Surrogate-model predictions

When a pair made of an In dopant on a Hf site and an interstitial Cr atom in monoclinic HfO2 is calculated with surrogate HSE06, the binding energy of the complex (Fermi level at the host's own trapped hole's level, positive = bound) is 0.69 eV.
We ran estimated HSE06 on a pair made of a Cl dopant on an O site and an interstitial Li atom in ZnO and found that its binding energy of the complex ((Cl_O-Li_i)•• formed from Cl_O• + Li_i•, positive = bound) is -0.43 eV.
We ran estimated HSE06 on Na on Ge's site next to Si on Ge's site in rutile GeO2 (P42/mnm) and found that its binding energy of the complex ((Na_Ge-Si_Ge)• formed from Na_Ge• + Si_Ge×, positive = bound) is 0.49 eV.
We ran estimated HSE06 on a pair made of a Ge dopant on a Hf site and a La dopant on a Hf site in ZrHfO4 (Pc) (ordered arrangement of the alloy atoms) and found that its binding energy of the complex (Fermi level at the host's own trapped hole's level, positive = bound) is 0.37 eV.